Estimated by a model fitted to DFT

compound & space group & case & functional & remark & result \\
\hline
3C-SiC & F-43m & diffusion of interstitial Re, neutral & ML-predicted r²SCAN & - & migration barrier 1.83 eV \\
ferroelectric orthorhombic HfO2 & - & Mn-Sr pair (Mn_Hf–Sr_Hf) & ML-estimated HSE & - & binding energy (energy cost of separating the pair) for Mn_Hf^-3 + Sr_Hf^-2 → (Mn_Hf-Sr_Hf)^-5 -0.78 eV \\
GaN & - & diffusion of interstitial Mo, +1 charge state & ML-estimated HSE & - & migration barrier 1.43 eV \\
monoclinic ZrO2 & P21/c & P-Y pair (P_Zr–Y_Zr) & ML-HSE & shallow levels aren't counted & donor level (+1/0) above Ev 0.67 eV \\